Learned estimates of DFT results for possibly hypothetical materials

rhombohedral Sr₆NdGaB₆O₁₈(11-20) slab in No. 148, from the bulk band edges; ML-DFT-HSE06 (remark: 4f levels left out); E_vac − E_VBM 5.0 eV